Machine-learning estimates, not calculations

* silver(111)/cadmium diphosphide (100): estimated r2SCAN+rVV10 (remark: this method failed a lab check: work of separation) work of separation 1.11 J/m²
* chrome carbide (001)/ZrMo₂(111): estimated r2SCAN+rVV10 work of separation 5.55 J/m²
* barium(110)/Sr-terminated SrVO₃(001) stack: estimated r2SCAN+rVV10 (remark: this method has passed no lab check, and failed one on pairs that react) work of separation 0.79 J/m²
* lanthanum monosulfide (100)/lithium antimonide (100): estimated r2SCAN+rVV10 (remark: this method failed a lab check: work of separation) work of separation 0.93 J/m²
* silver(001)/tantalum pentoxide (100) stack: estimated r2SCAN+rVV10 (remark: this method failed a lab check: a work of adhesion's change between two substrates) work of separation 0.74 J/m²
* P63/mmc Hf3Al3C5(0001) on F-43m GaN(111)A: estimated r2SCAN+rVV10 (remark: this method failed a lab check: work of separation) work of separation 3.43 J/m²
* strontium(001)/yttrium disilicate (111) stack: estimated r2SCAN+rVV10 (remark: this method failed a lab check: a work of adhesion's change between two substrates) work of separation 0.88 J/m²
* P63/m Nb3S4(10-10) on P21/m ZrTe3(10-1): estimated r2SCAN+rVV10 work of separation 1.22 J/m²
* SrHg(110)/AgLaOS(001): estimated r2SCAN+rVV10 (remark: this method failed a lab check: work of separation) work of separation 1.84 J/m²
* thallium(101̄1)/tin(100): estimated r2SCAN+rVV10 work of separation 0.88 J/m²
* Nb₅Te₄(110)/rubidium tetrafluoroaluminate (001): estimated r2SCAN+rVV10 (remark: this method failed a lab check: work of separation) work of separation 0.13 J/m²
* bismuth metasilicate (100)/InGa₃N₄(010) [wurtzite (11-20)]: estimated r2SCAN+rVV10 work of separation 2.61 J/m²
* Fm-3m HoS(100) on Fm-3m BaF2(111): estimated r2SCAN+rVV10 (remark: this method failed a lab check: work of separation) work of separation 0.84 J/m²
* Nb₃Si(100)/neodymium antimonide (100): estimated r2SCAN+rVV10 work of separation 2.05 J/m²
* titanium nitride (100)/magnesium orthosilicate (100): estimated r2SCAN+rVV10 (remark: this method failed a lab check: work of separation) work of separation 1.17 J/m²
* CoGa(110)/rubidium telluride (110): estimated r2SCAN+rVV10 (remark: this method failed a lab check: work of separation) work of separation 0.59 J/m²
* Co₂AlSi₂(0001)/gallium(III) selenide (010): estimated r2SCAN+rVV10 (remark: this method failed a lab check: work of separation) work of separation 0.77 J/m²
* aluminum(111)/molybdenum diboride (011̄2) stack: estimated r2SCAN+rVV10 (remark: this method has passed no lab check, and failed one on pairs that react) work of separation 3.03 J/m²
* P63/mmc NbSe2(0001) on P-3m1 La2O2S(0001): estimated r2SCAN+rVV10 (remark: this method failed a lab check: work of separation) work of separation 0.5 J/m²
* CaAg(010)/Pd₃S(111): estimated r2SCAN+rVV10 work of separation 2.59 J/m²
* P63/mmc Ti2GaN(0001) on P-3m1 Ag2F(10-10): estimated r2SCAN+rVV10 work of separation 4.22 J/m²
* titanium aluminide (101)/Nb₂₁S₈(110): estimated r2SCAN+rVV10 work of separation 3.49 J/m²
* ScPt₃(110)/aluminum arsenide (100): estimated r2SCAN+rVV10 (remark: this method failed a lab check: work of separation) work of separation 3.23 J/m²
* P-6m2 MoP(10-11) on P63/mmc Co(0001): estimated r2SCAN+rVV10 work of separation 4.05 J/m²